Estimated by a model fitted to DFT

Formula; System; Method; Result
wurtzite AlN; substitutional C on the Al sublattice diffusing with a Al vacancy in the -2 charge state; surrogate r2SCAN; kinetic barrier to long-range diffusion 2.82 eV
germanium; F interstitial with Cl at an interstitial site as its nearest neighbour; ML-HSE06; complex binding energy, Cl_i(+1) + F_i(-1) → Cl_i–F_i(0) 0.8 eV